{"compound": "amorphous Ta13.4Hf10.1La9.1O67.4", "method": "ML-r²SCAN with HSE06's shift", "remark": "a learned potential made the glass; this method failed a lab check", "predicted Tauc optical gap [eV]": 5.01}
{"compound": "amorphous La20.6Sn16.2O63.2", "method": "ML-r²SCAN with HSE06's shift", "remark": "a learned potential made the glass; this method failed a lab check", "predicted Tauc optical gap [eV]": 3.82}
{"compound": "amorphous P21.1Ti4.9La4.6O69.4", "method": "ML-r²SCAN with HSE06's shift", "remark": "a learned potential made the glass; this method failed a lab check", "predicted Tauc optical gap [eV]": 4.35}
{"compound": "amorphous Nb25.1P3.4O71.4", "method": "ML-r²SCAN with HSE06's shift", "remark": "a learned potential made the glass; this method failed a lab check", "predicted Tauc optical gap [eV]": 4.16}
{"compound": "amorphous Si16Ge26Sn42S16", "method": "ML-r²SCAN with HSE06's shift", "remark": "a learned potential made the glass; this method failed a lab check", "predicted Tauc optical gap [eV]": 0.30}
{"compound": "amorphous Sc43.1O41.6N15.4", "method": "ML-r²SCAN with HSE06's shift", "remark": "a learned potential made the glass; this method failed a lab check", "predicted Tauc optical gap [eV]": 3.63}
{"compound": "amorphous Hf12.9Si12.6Al9.4O65.1", "method": "ML-r²SCAN with HSE06's shift", "remark": "a learned potential made the glass; this method failed a lab check", "predicted Tauc optical gap [eV]": 5.98}
{"compound": "amorphous Hf16.3Ti10.7Ge6.3O66.7", "method": "ML-r²SCAN with HSE06's shift", "remark": "a learned potential made the glass; this method failed a lab check", "predicted Tauc optical gap [eV]": 4.35}
{"compound": "amorphous Hf25.7Sc12.9Al4.3O17.1N40", "method": "ML-r²SCAN with HSE06's shift", "remark": "a learned potential made the glass; this method failed a lab check", "predicted Tauc optical gap [eV]": 3.03}
{"compound": "amorphous BiTeSeS (atomic ratio Bi:Te:Se:S = 32:31:27:10)", "method": "ML-r²SCAN with HSE06's shift", "remark": "a learned potential made the glass; this method failed a lab check", "predicted Tauc optical gap [eV]": 1.05}
{"compound": "amorphous InGeSbSe (atomic ratio In:Ge:Sb:Se = 16:9:24:51)", "method": "ML-r²SCAN with HSE06's shift", "remark": "a learned potential made the glass; this method failed a lab check", "predicted Tauc optical gap [eV]": 0.78}
{"compound": "amorphous CSe (atomic ratio C:Se = 28:72)", "method": "ML-r²SCAN with HSE06's shift", "remark": "a learned potential made the glass; this method failed a lab check", "predicted Tauc optical gap [eV]": 1.91}
{"compound": "amorphous Ge22.9Nb8.9O68.2", "method": "ML-r²SCAN with HSE06's shift", "remark": "a learned potential made the glass; this method failed a lab check", "predicted Tauc optical gap [eV]": 4.79}
{"compound": "amorphous Ta22Si5.3Ti2.4O70.3", "method": "ML-r²SCAN with HSE06's shift", "remark": "a learned potential made the glass; this method failed a lab check", "predicted Tauc optical gap [eV]": 4.65}
{"compound": "amorphous Al26.6Ba6.6Mg4.6Si3.7O58.5", "method": "ML-r²SCAN with HSE06's shift", "remark": "a learned potential made the glass; this method failed a lab check", "predicted Tauc optical gap [eV]": 5.62}
{"compound": "amorphous B19.8P12.7Al4.9O50.1N12.5", "method": "ML-r²SCAN with HSE06's shift", "remark": "a learned potential made the glass; this method failed a lab check", "predicted Tauc optical gap [eV]": 5.92}
{"compound": "amorphous La21.3Zr13.1B3O62.6", "method": "ML-r²SCAN with HSE06's shift", "remark": "a learned potential made the glass; this method failed a lab check", "predicted Tauc optical gap [eV]": 5.22}
{"compound": "amorphous Si29.2Ca5.2Zr3O48.8N13.8", "method": "ML-r²SCAN with HSE06's shift", "remark": "a learned potential made the glass; this method failed a lab check", "predicted Tauc optical gap [eV]": 4.70}
{"compound": "amorphous In29.3Sn3.4Si3W1.9O62.4", "method": "ML-r²SCAN with HSE06's shift", "remark": "a learned potential made the glass; this method failed a lab check", "predicted Tauc optical gap [eV]": 2.65}
{"compound": "amorphous GeAsSe (atomic ratio Ge:As:Se = 8:27:65)", "method": "ML-r²SCAN with HSE06's shift", "remark": "a learned potential made the glass; this method failed a lab check", "predicted Tauc optical gap [eV]": 1.67}
{"compound": "amorphous Zr26.5Ba10.3O63.2", "method": "ML-r²SCAN with HSE06's shift", "remark": "a learned potential made the glass; this method failed a lab check", "predicted Tauc optical gap [eV]": 5.24}
{"compound": "amorphous Sr53Ge32P15 oxide", "method": "ML-r²SCAN with HSE06's shift", "remark": "a learned potential made the glass; this method failed a lab check", "predicted Tauc optical gap [eV]": 5.02}
{"compound": "amorphous Fe60Ba21Al19 oxide", "method": "ML-r²SCAN with HSE06's shift", "remark": "a learned potential made the glass; this method failed a lab check", "predicted Tauc optical gap [eV]": 4.23}
{"compound": "amorphous Hf49Sr37Al14 oxide", "method": "ML-r²SCAN with HSE06's shift", "remark": "a learned potential made the glass; this method failed a lab check", "predicted Tauc optical gap [eV]": 5.48}
{"compound": "amorphous Si25.1Al8.1Zn2.1O64.6", "method": "ML-r²SCAN with HSE06's shift", "remark": "a learned potential made the glass; this method failed a lab check", "predicted Tauc optical gap [eV]": 6.05}
{"compound": "a-LaO₀.₃₄₆N₀.₇₇", "method": "ML-r²SCAN with HSE06's shift", "remark": "a learned potential made the glass; this method failed a lab check", "predicted Tauc optical gap [eV]": 2.48}
{"compound": "amorphous Si26.5Ca10.3O63.2", "method": "ML-r²SCAN with HSE06's shift", "remark": "a learned potential made the glass; this method failed a lab check", "predicted Tauc optical gap [eV]": 6.67}
{"compound": "a-(TiO₂)₀.₈₂₆(Y₂O₃)₀.₀₈₇(SiO₂)₀.₀₅₄(HfO₂)₀.₀₃₃", "method": "ML-r²SCAN with HSE06's shift", "remark": "a learned potential made the glass; this method failed a lab check", "predicted Tauc optical gap [eV]": 4.14}
{"compound": "amorphous NbAsTe (atomic ratio Nb:As:Te = 35:24:41)", "method": "ML-r²SCAN with HSE06's shift", "remark": "a learned potential made the glass; this method failed a lab check", "predicted Tauc optical gap [eV]": 1.46}
{"compound": "amorphous NbSnS (atomic ratio Nb:Sn:S = 47:17:36)", "method": "ML-r²SCAN with HSE06's shift", "remark": "a learned potential made the glass; this method failed a lab check", "predicted Tauc optical gap [eV]": 2.06}
{"compound": "amorphous Al28.8Y11.2O60", "method": "ML-r²SCAN with HSE06's shift", "remark": "a learned potential made the glass; this method failed a lab check", "predicted Tauc optical gap [eV]": 5.78}
{"compound": "amorphous Ta27.1Ti1.7O71.2", "method": "ML-r²SCAN with HSE06's shift", "remark": "a learned potential made the glass; this method failed a lab check", "predicted Tauc optical gap [eV]": 4.58}